## Sr6Y2Ga4O15 in C2, point defect Mg_Ga
ML-r2SCAN with HSE06 band edges results
remark: further charges may be stable
(−1/0) CTL above the VBM: 1.22 eV

## Al2(CN2)3 in R-3c, Mg on Al's site
ML-r2SCAN with HSE06 band edges results
remark: further charges may be stable
(−1/0) CTL above the VBM: 1.03 eV

## K2TiSe3 in Cmc2_1, point defect V_K
ML-r2SCAN with HSE06 band edges results
remark: further charges may be stable
(−1/0) CTL above the VBM: 0.46 eV

## Nb2O5 in C2/c, point defect W_Nb
ML-HSE06 results
remark: further charges may be stable
(−1/0) CTL above the VBM: 3.95 eV